Estimates, from a fitted model

# ML-estimated bulk modulus B [GPa]; ML-estimated enthalpy of formation ΔH_f [eV/atom]; ML-estimated Debye temperature [K]; ML-estimated mean atomic volume [Å³]
GdPd2.4Ni0.6B0.44: 142, -0.73, 254, 15.73
Rb4HfO4: 38.6, -2.31, 203, 22.3
Mg0.215Cr0.2286Fe0.5334O (Fm-3m): 162, -2.04, 547, 9.97
ErPdAl3: 101, -0.73, 368, 18.10
Be3Al1.96Cr0.04Ge6O18: 157, -2.45, 610, 12.14
HfAs2S7: 18.8, -0.61, 211, 23.5
Ba2MnRuO6: 126, -2.31, 383, 13.13
MnCo4Pt3: 210, -0.20, 329, 13.15